According to ML-r2SCAN, monoclinic Al2Eu3Na3B2O12 in Cc has a zero-point energy (ZPE) of 76 meV/atom.
According to ML-r2SCAN+rVV10, ZnBAlOx glass (Zn:B:Al = 70:16:14) (remark: a learned potential made the glass) has a mean number of nearest neighbours around a cation of 4.02.
According to ML-r2SCAN + SOC, monoclinic O6H6CuLiN4 in P2_1/c has an electronic band gap at the r2SCAN+SOC level of 1.64 eV.
At the ML-r2SCAN level, Sr3B2N4 in Immm shows a constant-volume specific heat (Cv, 298 K) of 0.477 kJ/(kg K).
At the ML-r2SCAN level, triclinic Sb2Te4O13 in P-1 shows a rate of change of the band gap with pressure of 27 meV/GPa.
According to ML-r2SCAN, tetragonal InCu4Ti3 in P4/mmm has a saturation magnetization of 0.199 T.
According to ML-r2SCAN+rVV10, Fm-3m HfO2(110) on I-42d MgSiAs2(001) has a shortest interatomic distance across the interface of 1.72 angstrom.
At the ML-r2SCAN level, Pb19Ti6RuO14I36 in P3 shows a conduction-band density-of-states effective mass of 4.1 mₑ.